Approximate values from a learned model for known or invented materials:

Y₂Rh₆B (space group Fm3̄m, #225) by ML-DFT-r2SCAN => reflectivity at the bottom of the spectral dip 43 %
PtAs₃ (space group Pnma, #62) by ML-DFT-r2SCAN => reflectivity at the bottom of the spectral dip 45 %
Nd5Ge3C (space group P63/mcm) by ML-DFT-r2SCAN => reflectivity at the bottom of the spectral dip 40 %
Ca₃Si₂Al₇ (space group R3̄m, #166) by ML-DFT-r2SCAN => reflectivity at the bottom of the spectral dip 61 %
BaLa₅S₈ (space group I4̄, #82) by ML-DFT-r2SCAN => reflectivity at the bottom of the spectral dip 17 %
Y₃PdO₃Si₂ (space group P6̄2m, #189) by ML-DFT-r2SCAN => reflectivity at the bottom of the spectral dip 29 %
Yb₂ZnGe₂ (space group P4/mbm, #127) by ML-DFT-r2SCAN => reflectivity at the bottom of the spectral dip 40 %
La3IrC4 (space group Immm) by ML-DFT-r2SCAN => reflectivity at the bottom of the spectral dip 36 %
O₂Pd₃Si (space group R3m, #160) by ML-DFT-r2SCAN => reflectivity at the bottom of the spectral dip 33 %
Mg3Zn4Ge2 (space group C2/m) by ML-DFT-r2SCAN => reflectivity at the bottom of the spectral dip 60 %
Sr7CaGa16Ge16 (space group I212121) by ML-DFT-r2SCAN => reflectivity at the bottom of the spectral dip 52 %
Er₅Si₃H (space group P6₃/mcm, #193) by ML-DFT-r2SCAN => reflectivity at the bottom of the spectral dip 42 %
HfRhPb (space group Pnma) by ML-DFT-r2SCAN => reflectivity at the bottom of the spectral dip 46 %
W₂GeC (space group P6₃/mmc, #194) by ML-DFT-r2SCAN => reflectivity at the bottom of the spectral dip 44 %
Sr5CaAu6 (space group Immm) by ML-DFT-r2SCAN => reflectivity at the bottom of the spectral dip 23 %
CsIr₂Si₂ (space group I4/mmm, #139) by ML-DFT-r2SCAN => reflectivity at the bottom of the spectral dip 30 %
Ti₆NbAl₃ (space group P2₁/m, #11) by ML-DFT-r2SCAN => reflectivity at the bottom of the spectral dip 52 %
Sr₂MnGe (space group P2₁/m, #11) by ML-DFT-r2SCAN => reflectivity at the bottom of the spectral dip 36 %
Al₅Zn₅Fe₃Cu₃ (space group P6̄2m, #189) by ML-DFT-r2SCAN => reflectivity at the bottom of the spectral dip 55 %
Sc4AuSe2S (space group P2/m) by ML-DFT-r2SCAN => reflectivity at the bottom of the spectral dip 27 %
MgCuAgAu (space group F4̄3m, #216) by ML-DFT-r2SCAN => reflectivity at the bottom of the spectral dip 42 %
Sr₃Ag (space group P4/mmm, #123) by ML-DFT-r2SCAN => reflectivity at the bottom of the spectral dip 45 %
La₃IrAu₂ (space group P4/mmm, #123) by ML-DFT-r2SCAN => reflectivity at the bottom of the spectral dip 44 %
Ca₇CdCo₈Bi₁₆ (space group R3̄m, #166) by ML-r2SCAN+rVV10 => reflectivity at the bottom of the spectral dip 46 %